Surrogate-model predictions

P-3m1 Co2AlSi2(11-20) on P213 RuGe(100) / surrogate r2SCAN+rVV10 (remark: this method failed a lab check: work of separation) / ideal work of separation: 3.02 J m-2
Ru(0001)/zircon-type ZrSiO₄(101) / surrogate r2SCAN+rVV10 (remark: this method failed a lab check: a work of adhesion's change between two substrates) / ideal work of separation: 1.38 J m-2
P63/mmc Ti2GaN(0001) on P3121 GaAsO4(01-12) / surrogate r2SCAN+rVV10 (remark: this method failed a lab check: work of separation) / ideal work of separation: 5.14 J m-2
Pm-3m Pd3Sn(111) on R-3m Sb(0001) / surrogate r2SCAN+rVV10 / ideal work of separation: 1.32 J m-2